These calculated values have been blurred a little, so none is exact.

We consider P_Ge at the GaAs/Ge(110) heterointerface (1.46×10¹⁴ per cm²), for which the approximate DFT-HSE06 relative energy (Ge site in the 2nd Ge atomic layer vs. main interface site) is 0.2 eV.
The approximate DFT-HSE06 value of the metastable charge-state transition level (2−/3−) under the CBM for the lanthanum–germanium complex (La(Al)–Ge(Al)) in corundum (Al2O3) (remark: some electrons of Ge_Al–La_Al(-3) may be the host's own) is about 0.97 eV.
For the binding energy of the complex (C(Si) (q = 0) + Mg(Si) (q = -1) ⇌ (C(Si)-Mg(Si)) (q = -1), positive means attraction) for the magnesium–carbon complex (Mg(Si)–C(Si)) in β-Si3N4, the approximate DFT-r2SCAN value is 1.41 eV.
The short answer is that the approximate DFT-HSE06 binding energy of the complex (neutral pair from neutral constituents, positive means attraction) for the oxygen–hydrogen complex (O(i)–H(i)) in diamond cubic Si is about 0.38 eV.
In this work, the metastable charge-state transition level (3−/4−) under the CBM for the magnesium–carbon complex (Mg(Hf)–C(O)) in monoclinic HfO2 at the approximate DFT-HSE06 level is about 1.42 eV.
Property: Em along [0 1 0]; system: migration of the platinum interstitial in θ-Al2O3 (C2/m, charge state 0); approximate DFT-HSE06 value: about 1.10 eV.
In approximate DFT-r2SCAN, the energy difference, interfacial interstitial minus principal interface site associated with H_i at the In0.25Ga0.75N/GaN(0001) heterointerface (2.85×10¹⁴ per cm²) is about -0.1 eV.
Approximate DFT-HSE06 predicts the binding energy of the complex (neutral pair from neutral constituents, positive means attraction) for the vacancy–strontium complex (V(La)–Sr(La)) in rhombohedral LaAlO3 (remark: Sr_La–v_La(0) has rearranged away from the named sites; the host may rearrange around Sr_La–v_La(0)) to be 0.81 eV.
